BaO-ended BaSnO$_3$(001)/NiAl(110) interface by ML-r²SCAN+rVV10 -> equilibrium interface separation d$_{eq}$ 2.56 Å